Read every value below as a machine-learned estimate of what the stated method would give, not as a calculation or measurement. Some random noise has been added.

The table lists the ML-predicted r2SCAN work of separation (relaxed separated slabs minus the joined interface, per unit area, with the impurity on its preferred side) for the Ga(010)/rock salt-type NaF(001) stack with 4.8 N atoms per square nanometre between the layers (remark: not checked against measurements) as 0.4 J m-2.
Question: For the interface between NiAl(110) and fluorite-type CoSi2(111) containing P at an areal density of 4.1 nm^-2 (remark: this method has passed no lab check, and failed one on pairs that react), what is the relaxed separation work in ML-predicted r²SCAN+rVV10? Answer: about 1.8 J m-2.
In this work, the relaxed work of separation (impurity left on the energetically preferred surface) for Rh(001) in contact with X1 oxyorthosilicate-type La2SiO5(-101) across an interface containing a sheet density of 7.6e14 Ti atoms per cm² (remark: this method failed a lab check: a work of adhesion's change between two substrates) at the ML-predicted r²SCAN+rVV10 level is 1.83 J m-2.
Applied to Pd(001) on rutile-type SnO2(110) with F at 0.82 monolayer coverage where the two meet (remark: this method failed a lab check: a work of adhesion's change between two substrates), ML-predicted r²SCAN+rVV10 gives the work of adhesion (energy per area to part the interface into relaxed surfaces, leaving the impurity where the energy is lower) as 1.74 J m-2.
In the case of a film of Pb(001) on β-YF3-type YF3(001) with 11.5 atoms of Mg per square nanometre at the interface (remark: not checked against measurements), the relaxed separation work (lower of the values for leaving the impurity on the film or on the substrate) from ML-predicted r2SCAN is about 0.8 J m-2.
In this work, the relaxed work of adhesion for Cu(111) on Al2O3(0001) (corundum type) with 12.8 atoms/nm² of B where the two meet (remark: this method failed a lab check: a work of adhesion's change between two substrates) at the ML-predicted r²SCAN+rVV10 level is about 1.3 J m-2.
